At the ML-r2SCAN with HSE06 band edges level, TaNi2 on AlGaSb2(110) (remark: this method failed a lab check) shows an electron barrier of 0.39 eV.
At the ML-r2SCAN level, Ni3V3Au8 (space group R-3m) shows a plasma frequency of 2.87 eV.
At the ML-r2SCAN+rVV10 level, the (100) surface of Ba3Bi4 (space group Fdd2) (from the bulk band edges) shows an ionization potential of 3.57 eV.
According to ML-r2SCAN, Mg4MnTe5 (space group P-1) has an electronic permittivity by r2SCAN of 6.55.
At the ML-r2SCAN+rVV10 level, C (111) (Fd-3m) covered by PdS2 (001) (Pbca), lattice match 2 (remark: this method failed a lab check) shows a work of separation of 1.93 J/m².
At the ML-r2SCAN with HSE06's shift level, a-Si30.9Al4.2O58.4N6.5 (remark: a learned potential made the glass; this method failed a lab check) shows an estimated Tauc gap of 6.48 eV.
According to ML-r2SCAN+rVV10, NaLaSn2Te4 (space group P3_121) has a bulk modulus of 35.5 GPa.
At the ML-r2SCAN level, Np2Tl8SiNi3O15 (space group P4_2/m) shows a shear modulus of 21.5 GPa.
At the ML-r2SCAN level, the scandium–mercury anti-site defect pair in Hg2Sc2O5 (space group R3m) (charge: 0) shows an energy to exchange two nearby atoms of 0.38 eV.
At the ML-r2SCAN level, Cu2ZrO4 (space group R-3m) shows a resistivity at 300 K of 56 μΩ cm.
At the ML-r2SCAN+rVV10 level, Er2ZnSi3 (space group Fmmm) shows an energy of formation of -0.68 eV per atom.
At the ML-r2SCAN level, V2Co2Zn (space group P4/mbm) shows an energy of formation of -0.05 eV per atom.
According to ML-r2SCAN, V2Sn4Pd9Au9 (space group P4/mmm) has an estimated band gap of 0.00 eV.
At the ML-r2SCAN+rVV10 with HSE06 band edges level, a CoAl (110) coating on BaO-terminated BaTiO3 (001) shows an electron barrier of 1.60 eV.
At the ML-r2SCAN+U on a learned potential's paths level, Mn migration by the interstitial mechanism in MnHfO3 (space group P21/c) (charge: 2, path: the easiest) shows a migration barrier of 1.51 eV.
According to ML-HSE06, K on the Ba site in BaLa2Sc2O7 (space group P4_2/mnm) (remark: further charges may be stable) has a transition level above valence band (+1/0) of 0.33 eV.